Crystal, Space group, System, Functional, Defect formation energy [eV]
SrLu2N3, Immm, "neutral N vacancy, N-rich", ML-DFT-r2SCAN, -0.43